Neural-network predictions (not calculations):

| compound | symmetry | system | method | remark | result |
|---|---|---|---|---|---|
| NiP₈W₃Se₂₇ | C2, monoclinic | - | ML-DFT (r2SCAN) | - | electronic permittivity by r2SCAN 9 |
| Ti₄N₃ (001) | C2/m, monoclinic | - | ML-RPBE | - | adsorption energy of OH by RPBE -2.2 eV |
| rhombohedral Bi₂Te₃(0001) grown on cubic NaCl(110), fit 2 | - | - | ML-r2SCAN+rVV10 | this method failed a lab check | work of separation 0.2 J/m² |
| Sb4O4BrF3 | P-4 | - | ML-r2SCAN+rVV10 | - | shear modulus 15 GPa |
| Fe4Ge3As | Pm | (10-1) surface | ML-DFT (PBEsol) | - | work function 4.7 eV |
| In₀.₂₅Al₀.₆₈₇₅Ga₀.₀₆₂₅As–GaP₀.₃₇₅As₀.₆₂₅ heterointerface, coherently strained to (001)-oriented GaAs | - | - | ML-HSE06 + SOC | this method failed a lab check | hole barrier from the first layer into the second -0.2 eV |
| fcc Ag(110)/orthorhombic Sb₂S₃(100) | - | - | ML-r2SCAN+rVV10 with HSE06 band edges | this method failed a lab check | electron barrier 0.4 eV |
| amorphous SiO₂/HfO₂ gate stack with 50% Be–50% Ga oxide dipole layer | - | - | ML-DFT (r2SCAN) | a learned potential made the glass; this method failed a lab check; the HfO2 is largely crystalline | threshold shift 0.13 V |
| Co3InSiS2 | R-3m | Si vacancy | ML-r2SCAN with HSE06 band edges | further charges may be stable | transition level above valence band (+1/0) 0.4 eV |
| ZrC(100)–single-layer SnO interface | - | - | ML-r2SCAN+rVV10 with HSE06 band edges | this method failed a lab check | electron barrier 1.8 eV |
| Mn₅PdPt₄ (301̄) | C2/m, monoclinic | - | ML-DFT (r2SCAN) | - | surface energy 1.9 J/m² |
| I-43d Cu15Si4(110) on P42/mnm IrO2(100) | - | - | ML-r2SCAN+rVV10 | this method failed a lab check | work of separation 2.7 J/m² |
| Rb₂TlNiCl₆ | P4₂/mmc, tetragonal | - | ML-r2SCAN+rVV10 | - | estimated band gap 0.0 eV |
| amorphous SiO₂/HfO₂ gate stack with 75% Ce–25% La oxide dipole layer | - | - | ML-DFT (r2SCAN) | a learned potential made the glass; this method failed a lab check; the HfO2 is largely crystalline | threshold shift -0.51 V |
| Zr₂Ag₃Si₄ | Pnnm, orthorhombic | - | ML-DFT (r2SCAN) | - | plasma frequency 3.0 eV |
| Ti₂GaN (001) | Cmcm, orthorhombic | - | ML-DFT (r2SCAN) | - | surface energy 1.8 J/m² |
| C₁₀H₉F₃N₂O | P2₁, monoclinic | - | ML-r2SCAN+rVV10 | - | formation energy -0.4 eV per atom |
| Mg₂Cd₂AgIrS₆ | P1̄, triclinic | neutral cadmium monovacancy, μ_Cd at the Cd-rich limit | ML-DFT (r2SCAN) | - | formation energy 1.8 eV |
| La₃S₄/AlGaN₂(0001) Schottky contact | - | - | ML-DFT (r2SCAN) | - | interface energy 1.3 J/m² |
| Ag₂BeSiTe₄ | I4̄2m, tetragonal | gallium-for-silicon substitution, growth conditions giving the lowest defect formation energy | ML-r2SCAN+rVV10 with HSE06 band edges | further charges may be stable | formation energy with Fermi level in mid gap -0.1 eV |
| amorphous B₀.₇₁Ca₀.₁₈Si₀.₁₁O₁.₄₇ | - | - | ML-r2SCAN+rVV10 | a learned potential made the glass | Young's modulus 50 GPa |
| Sm₂TmSi₂ (110) | P4/mbm, tetragonal | - | ML-DFT (r2SCAN) | - | surface energy 1.4 J/m² |
| SiSe₂ (110) | Ibam, orthorhombic | - | ML-DFT (r2SCAN) | - | ionization energy 6.0 eV |
| TbHoIn2O6 | Pmc21 | Ho migration by the vacancy mechanism, charge: 3, path: the easiest | ML-r2SCAN on a learned potential's paths | - | migration barrier 3.0 eV |